Estimates for ideal, clean interfaces

We ran surrogate r2SCAN+rVV10 on B2 ErMg(110) on rhombohedral Ti₅Al₂C₃(0001) and found that its work per unit area to separate the interface into two free surfaces is 2.97 J/m2.
When orthorhombic SrNbO₃(010) on orthorhombic Cr₃C₂(100) is calculated with surrogate r2SCAN+rVV10, the work per unit area to separate the interface into two free surfaces is 3.18 J/m2.
We ran surrogate r2SCAN+rVV10 on P6/mmm SrPd5(10-10) on P42/n Zr3Ge(100) and found that its work per unit area to separate the interface into two free surfaces is 4.48 J/m2.
When orthorhombic YGe₃(001) on rhombohedral CrGeTe₃(0001) is calculated with surrogate r2SCAN+rVV10 (remark: this method failed a lab check: work of separation), the work per unit area to separate the interface into two free surfaces is 0.55 J/m2.
We ran surrogate r2SCAN+rVV10 on CuAu(101) deposited on fluorite-structured PbF₂(110) (remark: this method failed a lab check: a work of adhesion's change between two substrates) and found that its reversible work per unit area to separate the interface into two free surfaces is 0.49 J/m2.
We ran surrogate r2SCAN+rVV10 on TaN(101̄0) (P6̄2m) on hexagonal WSe₂(0001) (remark: this method failed a lab check: work of separation) and found that its work per unit area to separate the interface into two free surfaces is 1.23 J/m2.
We ran surrogate r2SCAN+rVV10 on rhombohedral RbDyO₂(101̄1) on tetragonal MnO₂(101) and found that its work per unit area to separate the interface into two free surfaces is 1.36 J/m2.
We ran surrogate r2SCAN+rVV10 on hexagonal Be(101̄1) on trigonal CaZn₂As₂(101̄1) (remark: this method failed a lab check: work of separation) and found that its work per unit area to separate the interface into two free surfaces is 1.05 J/m2.
When cubic ScSb(100) on orthorhombic Pt₂Ge₃(100) is calculated with surrogate r2SCAN+rVV10, the work per unit area to separate the interface into two free surfaces is 1.92 J/m2.
We ran surrogate r2SCAN+rVV10 on hexagonal Ho(0001) on tetragonal TaP(103) and found that its work per unit area to separate the interface into two free surfaces is 3.35 J/m2.
We ran surrogate r2SCAN+rVV10 on P4/mbm Ta3B2(110) on F-43m BeSe(110) (remark: this method failed a lab check: work of separation) and found that its work per unit area to separate the interface into two free surfaces is 1.94 J/m2.
We ran surrogate r2SCAN+rVV10 on δ-UO₃(100) on tetragonal InGaAs₂(001) [zincblende (100)] and found that its work per unit area to separate the interface into two free surfaces is 0.84 J/m2.
We ran surrogate r2SCAN+rVV10 on cubic Cu₃Au(100) on cubic CoGa(110) and found that its work per unit area to separate the interface into two free surfaces is 3.28 J/m2.
We ran surrogate r2SCAN+rVV10 on fluorite-type NiSi₂(110) on monoclinic Nb₂Se(100) and found that its work per unit area to separate the interface into two free surfaces is 1.99 J/m2.
We ran surrogate r2SCAN+rVV10 on cubic DyH₂(111) on α-CdP₂(100) (remark: this method failed a lab check: work of separation) and found that its work per unit area to separate the interface into two free surfaces is 1.09 J/m2.
We ran surrogate r2SCAN+rVV10 on rhombohedral PtTe(0001) on orthorhombic NiSi(011) and found that its work per unit area to separate the interface into two free surfaces is 1.03 J/m2.